Rough figures, taken from calculations and perturbed at random.

The predicted ΔE (substituting for Si in Si atomic layer 7, with respect to the main interfacial site) for substitutional Tl on the Si site at the GaP/Si(001) interface (areal density 1.69 × 10¹⁴ cm⁻²), using approximate r²SCAN, is about 0.6 eV.
Applied to the Pd(111)/single-layer GaTe contact, approximate r²SCAN+rVV10 gives the unrelaxed work of adhesion as about 1.54 J/m².
What does approximate HSE give for the metastable (-/2-) charge transition level below the CBM of F on O's site next to interstitial H in HfO2 (Pca21)? about 1.49 eV.
The short answer is that the approximate PBE0 (3+/2+) charge transition level above the VBM for substitutional Nb on the Hf site next to substitutional C on the O site (NbHf–CO) in baddeleyite-type HfO2 is 2.5 eV.
Approximate HSE06 + spin-orbit coupling predicts the electron barrier height shift for C for Si in plane 1 (site 1, with 1 Ti, 1 Ge and 3 Si as neighbours) at a contact of amorphous Ti0.50(Si,Ge)0.50 on Si0.5Ge0.5, sample 17 to be 0.20 eV.
As for the Si0.5Ge0.5/amorphous Ti0.33(Si,Ge)0.67 interface (sample 3) with As in place of Si at site 1 of layer 1 (neighboring atoms: 1 Ge and 3 Si), the electron barrier height shift with approximate r²SCAN (VASP, relaxed) comes out at about -0.56 eV.
At the approximate HSE level, the pairing energy (neutral defects, positive means attraction) for interstitial Si next to a substitutional Al atom (Si_i–Al_Si) in diamond cubic Si (Fd-3m, no. 227) (remark: Al_Si–Si_i(+1) has rearranged away from the named sites) is 1.96 eV.
Using approximate HSE, we find that the site energy when replacing arsenic in the interior of AlAs, with the main interface site taken as zero for interfacial As-site O in the AlAs/GaAs(001) heterostructure (areal density 1.56 × 10¹⁴ cm⁻²) (remark: a nearly equal site gives another shift) is about 0.04 eV.
The approximate r²SCAN data give the solute-vacancy binding energy (positive = attractive) for vanadium migration by the vacancy mechanism in Ta (Im-3m, bcc, on Ta's site, paired with a vacancy of Ta) as about 0.13 eV.
For an Al vacancy defect next to substitutional N on the O site (VAl–NO) in sapphire (Al2O3) (remark: N_O–v_Al(-4) may not be converged; N_O–v_Al can rearrange into a lower defect), the (3-/4-) charge transition level above the VBM expected from approximate r²SCAN is about 4.11 eV.
With approximate r²SCAN, the E_seg,min for Ag alloyed with Bi (T = 500 K) is about -0.71 eV.
The table lists the approximate PBE0 pairing energy (Ca_Ga⁰ + Hf_Ga⁺ → (Ca_Ga-Hf_Ga)⁺, positive means attraction) for Ca on Ga's site next to Hf on Ga's site in β-Ga2O3 (C2/m) as about 0.26 eV.
Approximate r²SCAN puts the lowest total energy found for defects 4.54 Å apart minus that of the nearest pair in the -3 charge state for substitutional Lu on the Hf site next to substitutional Ca on the Hf site (LuHf–CaHf) in monoclinic HfO2 at 0.1 eV.
For In substituting for Ge in plane 2 (site 3, 2 Ge and 2 Si neighbors) at the a-Ti0.50(Si,Ge)0.50/Si0.5Ge0.5 interface, sample 19, approximate r²SCAN (Ansatz, unrelaxed, spin orbit: False) gives the electron barrier height shift as 0.41 eV.
As for Zr diffusing interstitially in hexagonal La2O3 (net charge +4), the Em in the (0 0 1) plane with approximate HSE comes out at 1.14 eV.
In the approximate r²SCAN description of Cu diffusing interstitially in zinc-blende ZnSe (singly positive), the migration barrier in all three dimensions is 0.24 eV.
The approximate r²SCAN band offset shift (Ge − Si) for the Ge/Si(111) heterostructure with an interfacial Ge or Si atom replaced by Sn (areal density 1.95 × 10¹⁴ cm⁻²) is about 0.0 eV.
